Estimates, from a fitted model

Correction: the ML-estimated elastic constant C11 of Nd2MgPd2 is 94 GPa.